Machine-learning estimates, not calculations

{"compound": "trigonal Pr₂O₃(0001) with an YRh₂(111) overlayer", "method": "ML-estimated r²SCAN+rVV10", "remark": "this method failed a lab check: work of separation", "work of separation [J/m²]": 1.74}
{"compound": "Ni₃S₂(101̄1) with an AuZn(100) overlayer", "method": "ML-estimated r²SCAN+rVV10", "work of separation [J/m²]": 1.79}
{"compound": "Sc₄C₃(100) with an Ir₃Si(001) overlayer", "method": "ML-estimated r²SCAN+rVV10", "remark": "this method failed a lab check: work of separation", "work of separation [J/m²]": 3.9}
{"compound": "PbSe(111) with a hexagonal BN(0001) overlayer", "method": "ML-estimated r²SCAN+rVV10", "work of separation [J/m²]": 0.22}